According to ML-r²SCAN, amorphous Ge25As7Se49S19 (remark: a learned potential made the glass) has an ε$_s$ of 7.6.
According to ML-r²SCAN, a-Zn$_{0.37}$Sn$_{0.24}$Si$_{0.22}$Ga$_{0.17}$O$_x$ (remark: a learned potential made the glass) has an ε$_s$ of 10.9.
At the ML-r²SCAN level, amorphous Si77Ge15Zr8 oxide (remark: a learned potential made the glass) shows an ε$_s$ of 4.57.
According to ML-r²SCAN, a-Si-B-O-N (cation ratio Si:B = 91:9, N/(N+O) = 0.4) (remark: a learned potential made the glass) has an ε$_s$ of 5.39.
According to ML-r²SCAN, a-Hf$_{0.56}$Nb$_{0.34}$Ti$_{0.1}$O$_x$ (remark: a learned potential made the glass) has an ε$_s$ of 20.8.
At the ML-r²SCAN level, a-Ta$_{0.57}$Bi$_{0.29}$Ti$_{0.14}$O$_x$ (remark: a learned potential made the glass) shows an ε$_s$ of 23.8.
At the ML-r²SCAN level, a-GaNbO$_x$ (Ga:Nb = 95:5) (remark: a learned potential made the glass) shows an ε$_s$ of 11.7.
At the ML-r²SCAN level, a-PbLaLuO$_x$ (Pb:La:Lu = 78:14:8) (remark: a learned potential made the glass) shows an ε$_s$ of 19.0.
According to ML-r²SCAN, amorphous Zn36Si47Te17 (remark: a learned potential made the glass) has an ε$_s$ of 16.0.
According to ML-r²SCAN, a-Zr$_{0.71}$La$_{0.16}$Al$_{0.13}$O$_x$ (remark: a learned potential made the glass) has an ε$_s$ of 22.4.
At the ML-r²SCAN level, a-Hf-Bi-Zr-O-N (cation ratio Hf:Bi:Zr = 48:31:21, N/(N+O) = 0.5) (remark: a learned potential made the glass) shows an ε$_s$ of 27.8.
At the ML-r²SCAN level, amorphous arsenic-tellurium (25 at.% As and 75 at.% Te) (remark: a learned potential made the glass) shows an ε$_s$ of 31.2.
At the ML-r²SCAN level, amorphous silicon zirconium oxide (Zr/(Si+Zr) = 0.4) (remark: a learned potential made the glass) shows an ε$_s$ of 8.5.
At the ML-r²SCAN level, a-SiAlLaO$_x$ (Si:Al:La = 95:4:1) (remark: a learned potential made the glass) shows an ε$_s$ of 3.97.
At the ML-r²SCAN level, a-Ag–Ge–Te–Se (11 at.% Ag, 15 at.% Ge, 27 at.% Te and 47 at.% Se) (remark: a learned potential made the glass) shows an ε$_s$ of 19.3.
According to ML-r²SCAN, a-In–Ge–Sb–Se (6 at.% In, 42 at.% Ge, 17 at.% Sb and 35 at.% Se) (remark: a learned potential made the glass) has an ε$_s$ of 26.5.